Approximate values: calculated results with some random noise added.

Estimated VBO (CdI₂ − HfSe₃) for 1L-HfSe₃/1L-CdI₂ (remark: this method failed a lab check: barrier for holes) (approximate r2SCAN+rVV10 with HSE06 band edges): about -1.42 eV.
Result for Cu with Ca in solid solution (550 K), approximate r2SCAN level, intergranular segregation free energy: about -1.4 eV.
Approximate HSE06 complex binding energy for neutral pair from neutral constituents (positive if bound) for the F–N complex (FO–NO) in rutile O₂Sn: about 0.9 eV.
Approximate r2SCAN+rVV10 with HSE06 band edges puts the CBO (CuInSe₂ − Ge) for the CuInSe₂(110)/Ge(110) heterojunction at about -0.54 eV.
Approximate r2SCAN with HSE06 band edges p-type SBH for the interface between crystalline OsRu and Al₂O₃, with 2 interfacial O atoms per nm² (remark: a learned potential made the glass; doubtful): about 3.65 eV.
For N_As at the AlAs/GaAs(001) interface (incorporated dose: 1.56x10^14 at/cm2), the E_seg (relative to bulk AlAs) at the approximate r2SCAN level of theory is 0.00 eV.
The approximate HSE06 + SOC prediction for the VBO (Al₀.₁₂₅Ga₀.₈₇₅As₀.₅₆₂₅Sb₀.₄₃₇₅ − GaAs₀.₅₆₂₅Sb₀.₄₃₇₅) of the junction between Al₀.₁₂₅Ga₀.₈₇₅As₀.₅₆₂₅Sb₀.₄₃₇₅ and GaAs₀.₅₆₂₅Sb₀.₄₃₇₅, coherently strained to (001)-oriented InP is 0.0 eV.
